Estimated by a model fitted to DFT

When R-3m Bi(0001) on Fm-3m TaN(100) is calculated with surrogate r2SCAN+rVV10, the work of separation is 0.82 J m-2.
When the Pm-3m ThTe(110)/P2_1/m Bi2In4S9(001) interface is calculated with surrogate r2SCAN+rVV10 (remark: this method failed a lab check: work of separation), the work of separation is 1.81 J m-2.
When the P6_3/mmc Er(10-11)/I4/mcm CoSn2(100) interface is calculated with surrogate r2SCAN+rVV10, the work of separation is 2.76 J m-2.
When the P-3m1 La2O2S(0001)/P4_2/nmc HfO2(101) interface is calculated with surrogate r2SCAN+rVV10, the work of separation is 1.66 J m-2.
When the Fm-3m YH2(110)/Pnma PtSi(101) interface is calculated with surrogate r2SCAN+rVV10, the work of separation is 2.19 J m-2.
We ran surrogate r2SCAN+rVV10 on the I4/mmm Y2BiO2(101)/R-3m BaTiF6(10-10) interface (remark: this method failed a lab check: work of separation) and found that its work of separation is 1.11 J m-2.
We ran surrogate r2SCAN+rVV10 on the Fm-3m TiN(100)/I4/mmm KrF2(112) interface (remark: this method failed a lab check: work of separation) and found that its work of separation is 3.65 J m-2.
When Im-3m Ta(110) on P6/mmm MgB2(0001) is calculated with surrogate r2SCAN+rVV10, the work of separation is 7.44 J m-2.
When the Pm-3m VRh3(100)/P-4m2 Ga2AsP(100) [zincblende (110)] interface is calculated with surrogate r2SCAN+rVV10 (remark: this method failed a lab check: work of separation), the work of separation is 3.22 J m-2.
We ran surrogate r2SCAN+rVV10 on the Fm-3m Ni(100)/Fm-3m ThN(100) interface and found that its work of separation is 3.1 J m-2.
When the Im-3m Fe(110)/Fm-3m Ag(100) interface is calculated with surrogate r2SCAN+rVV10, the work of separation is 2.83 J m-2.
We ran surrogate r2SCAN+rVV10 on LaInO3(001) with a Cr(110) overlayer (remark: this method failed a lab check: a work of adhesion's change between two substrates) and found that its work of separation is 2.91 J m-2.